- Ba3Sr3Ca4Ga6Co4 (P-4m2): ML-DFT (r2SCAN) (remark: without LO-TO splitting) highest zone-center phonon 260 cm-1
- Rh contact to CdSe (10-10): ML-DFT (r2SCAN) interface energy 1.1 J/m²